Surrogate-model predictions

Formula  Functional  Remark  Work of separation [J/m²]
Ir<sub>4</sub>Si<sub>5</sub>(001)/Co<sub>2</sub>FeGa(111) interface  ML-estimated r²SCAN+rVV10  -  4.59
Li(110) on Sr-ended SrVO3(001) (cubic perovskite structure)  ML-estimated r²SCAN+rVV10  this method has passed no lab check, and failed one on pairs that react  0.9
Al(001) on top of V-ended V<sub>3</sub>Si(001) (A15 type)  ML-estimated r²SCAN+rVV10  this method has passed no lab check, and failed one on pairs that react  3.6
Ti<sub>2</sub>AlC(0001)/NiSb<sub>2</sub>(101) interface  ML-estimated r²SCAN+rVV10  -  3.22